Surrogate-model predictions

Cmcm ZrTe5(010) on R3m Sb2TeSe2(0001); ML-r2SCAN+rVV10 (remark: this method failed a lab check: work of separation); work of interfacial separation: 0.2 J/m2
Ti2AlN (0001) on a LaCu2 (10-10) substrate; ML-r2SCAN+rVV10; work of interfacial separation: 3.7 J/m2
barium fluoride (110) on a barium calcium tungstate (112) substrate; ML-r2SCAN+rVV10; work of interfacial separation: 1 J/m2
barium iodide (100) on a cubic zirconia (110) substrate; ML-r2SCAN+rVV10; work of interfacial separation: 0.4 J/m2